# Properties predicted by machine learning for known or invented materials (not calculations)

At the ML-r2SCAN with HSE06 band edges level, the InP(100)/TaNi₃ interface (remark: this method failed a lab check) shows an electron Schottky barrier of 0.41 eV.
At the ML-r2SCAN+rVV10 level, monolayer MoS₂ contacted by In(101) shows an unrelaxed work of separation W_sep of 0.46 J/m2.